Rough figures, taken from calculations and perturbed at random.

Note that the approximate HSE06 binding energy of the complex (energy cost of separating the pair) for neutral defects for sulfur incorporated on the oxygen sublattice adjacent to a potassium interstitial in α-quartz SiO2 (remark: the host may rearrange around S_O–K_i(0)) is 0.76 eV.
What does approximate HSE06 give for the binding energy of the complex (energy cost of separating the pair) for neutral defects of chlorine incorporated on the sulfur sublattice adjacent to a zinc vacancy in cubic ZnS? 3.19 eV.
Modelling substitutional beryllium adjacent to substitutional nitrogen in diamond (C) with approximate HSE06, one finds that the binding energy of the complex (energy cost of separating the pair) for neutral defects is about 5.7 eV.
Using approximate HSE06, we find that the binding energy of the complex (energy cost of separating the pair) for neutral defects for aluminum incorporated on the silicon sublattice adjacent to a carbon vacancy in 3C-SiC (remark: Al_Si(0) may not be converged) is 2.67 eV.
The approximate HSE06 value of the binding energy of the complex (energy cost of separating the pair) for neutral defects for fluorine incorporated on the oxygen sublattice adjacent to zinc incorporated on the aluminum sublattice in α-Al2O3 is about 7.65 eV.
The approximate HSE06 data give the binding energy of the complex (energy cost of separating the pair) for neutral defects for calcium incorporated on the hafnium sublattice adjacent to tantalum incorporated on the hafnium sublattice in monoclinic HfO2 (P2_1/c) (remark: the host may rearrange around Ca_Hf(0)) as 3.31 eV.
Approximate HSE06 predicts the binding energy of the complex (energy cost of separating the pair) for neutral defects for chlorine incorporated on the oxygen sublattice adjacent to silicon incorporated on the zirconium sublattice in monoclinic ZrO2 to be about 1.31 eV.
The approximate HSE06 value of the binding energy of the complex (energy cost of separating the pair) for neutral defects for Y on Sn's site next to a vacancy of O in α-SnO (P4/nmm) (remark: Y_Sn–v_O(+1) has rearranged away from the named sites) is 0.1 eV.
